At the ML-r2SCAN+rVV10 level, a-Sc–Zr–Al–Y–O–N (20.8 at.% Sc, 14 at.% Zr, 6.4 at.% Al, 1.3 at.% Y, 31.1 at.% O and 26.5 at.% N) (remark: a learned potential made the glass) shows a modulus of elasticity in tension of 148 GPa.
At the ML-r2SCAN+rVV10 level, a-Te–P–O (16.4 at.% Te, 14.5 at.% P and 69.1 at.% O) (remark: a learned potential made the glass) shows a modulus of elasticity in tension of 50.9 GPa.
At the ML-r2SCAN+rVV10 level, a-Al–Hf–Ba–O (21.9 at.% Al, 12.3 at.% Hf, 4.2 at.% Ba and 61.6 at.% O) (remark: a learned potential made the glass) shows a modulus of elasticity in tension of 122 GPa.
According to ML-r2SCAN+rVV10, amorphous In63Ta14Zn14Sn9 oxide (remark: a learned potential made the glass) has a modulus of elasticity in tension of 107 GPa.
At the ML-r²SCAN level, FeYB amorphous alloy (atomic ratio Fe:Y:B = 69:11:20) (remark: a learned potential made the glass; the modulus is about 15% above a fully relaxed glass's) shows a modulus of elasticity in tension of 129 GPa.
According to ML-r2SCAN+rVV10, a-Lu–Ta–Al–O (16.1 at.% Lu, 12.6 at.% Ta, 6.3 at.% Al and 65 at.% O) (remark: a learned potential made the glass) has a modulus of elasticity in tension of 114 GPa.
At the ML-r2SCAN+rVV10 level, amorphous P64B36 at 2.254 g/cm³ (remark: a learned potential made the glass) shows a modulus of elasticity in tension of 117 GPa.
At the ML-r2SCAN+rVV10 level, a-Si–Na–Ti–O (30.9 at.% Si, 2.1 at.% Na, 1.4 at.% Ti and 65.6 at.% O) (remark: a learned potential made the glass) shows a modulus of elasticity in tension of 64 GPa.
According to ML-r2SCAN+rVV10, TaZr amorphous alloy (atomic ratio Ta:Zr = 76:24, 2.449 g/cm3) (remark: a learned potential made the glass) has a modulus of elasticity in tension of 122 GPa.
According to ML-r2SCAN+rVV10, amorphous Te-Sb-Si (29 at.% Sb and 22 at.% Si, balance Te) (remark: a learned potential made the glass) has a modulus of elasticity in tension of 21.3 GPa.
According to ML-r2SCAN+rVV10, amorphous S-Te-As-Se (35 at.% Te, 4 at.% As and 4 at.% Se, balance S) (remark: a learned potential made the glass) has a modulus of elasticity in tension of 14.8 GPa.
At the ML-r2SCAN+rVV10 level, a-LaH (atomic ratio La:H = 44:56, 1.882 g/cm3) (remark: a learned potential made the glass) shows a modulus of elasticity in tension of 47.6 GPa.
At the ML-r2SCAN+rVV10 level, a-Zn–W–Ga–O (25 at.% Zn, 10.8 at.% W, 2.7 at.% Ga and 61.5 at.% O) (remark: a learned potential made the glass) shows a modulus of elasticity in tension of 62 GPa.
According to ML-r2SCAN+rVV10, a-Hf–Mg–Si–O–N (32.2 at.% Hf, 4.8 at.% Mg, 2.8 at.% Si, 31.3 at.% O and 28.9 at.% N) (remark: a learned potential made the glass) has a modulus of elasticity in tension of 160 GPa.
At the ML-r2SCAN+rVV10 level, amorphous Pb37Li63 (remark: a learned potential made the glass) shows a modulus of elasticity in tension of 36.7 GPa.
According to ML-r²SCAN, CaCuB amorphous alloy (atomic ratio Ca:Cu:B = 47:43:10) (remark: a learned potential made the glass; the modulus is about 15% above a fully relaxed glass's) has a modulus of elasticity in tension of 31.1 GPa.
According to ML-r2SCAN+rVV10, a-Sn–Zn–Ge–O (19.5 at.% Sn, 12.8 at.% Zn, 5.3 at.% Ge and 62.4 at.% O) (remark: a learned potential made the glass) has a modulus of elasticity in tension of 111 GPa.
According to ML-r2SCAN+rVV10, a-SiC0.296N0.556 (2.584 g/cm3) (remark: a learned potential made the glass) has a modulus of elasticity in tension of 196 GPa.
At the ML-r2SCAN+rVV10 level, a-Zr–O–N (37 at.% Zr, 40.9 at.% O and 22 at.% N) (remark: a learned potential made the glass) shows a modulus of elasticity in tension of 150 GPa.
At the ML-r2SCAN+rVV10 level, amorphous Ti63Zr24La13 oxide (remark: a learned potential made the glass) shows a modulus of elasticity in tension of 120 GPa.
According to ML-r²SCAN, FeNiB amorphous alloy (atomic ratio Fe:Ni:B = 69:20:11) (remark: a learned potential made the glass; the modulus is about 15% above a fully relaxed glass's) has a modulus of elasticity in tension of 149 GPa.
At the ML-r2SCAN+rVV10 level, a-Zr–Sr–Si–O–N (29.9 at.% Zr, 4 at.% Sr, 2.6 at.% Si, 52.7 at.% O and 10.8 at.% N) (remark: a learned potential made the glass) shows a modulus of elasticity in tension of 125 GPa.
According to ML-r2SCAN+rVV10, amorphous La31Sc29Sr27Al13 oxide (remark: a learned potential made the glass) has a modulus of elasticity in tension of 83 GPa.
At the ML-r2SCAN+rVV10 level, amorphous Mn53Mg38P9 oxide (remark: a learned potential made the glass) shows a modulus of elasticity in tension of 70 GPa.
According to ML-r2SCAN+rVV10, a-Al–Mg–Si–O (31.5 at.% Al, 5.2 at.% Mg, 3.6 at.% Si and 59.7 at.% O) (remark: a learned potential made the glass) has a modulus of elasticity in tension of 143 GPa.
At the ML-r2SCAN+rVV10 level, a-Ge–Mg–B–O (26.2 at.% Ge, 5.4 at.% Mg, 4.3 at.% B and 64.2 at.% O) (remark: a learned potential made the glass) shows a modulus of elasticity in tension of 57 GPa.
At the ML-r2SCAN+rVV10 level, a-P–Al–O (25.1 at.% P, 4.8 at.% Al and 70.1 at.% O) (remark: a learned potential made the glass) shows a modulus of elasticity in tension of 56 GPa.
At the ML-r2SCAN+rVV10 level, amorphous Al36Te25Se39 (remark: a learned potential made the glass) shows a modulus of elasticity in tension of 30.4 GPa.
At the ML-r2SCAN+rVV10 level, a-Ta–Bi–O (21.6 at.% Ta, 9.7 at.% Bi and 68.7 at.% O) (remark: a learned potential made the glass) shows a modulus of elasticity in tension of 76 GPa.
At the ML-r2SCAN+rVV10 level, amorphous In16Si11Te73 (remark: a learned potential made the glass) shows a modulus of elasticity in tension of 20.3 GPa.
At the ML-r2SCAN+rVV10 level, a-Sn–Zn–Zr–O (19.1 at.% Sn, 12.4 at.% Zn, 6 at.% Zr and 62.5 at.% O) (remark: a learned potential made the glass) shows a modulus of elasticity in tension of 121 GPa.
At the ML-r²SCAN level, amorphous Ni57Ti33B10 (remark: a learned potential made the glass; the modulus is about 15% above a fully relaxed glass's) shows a modulus of elasticity in tension of 130 GPa.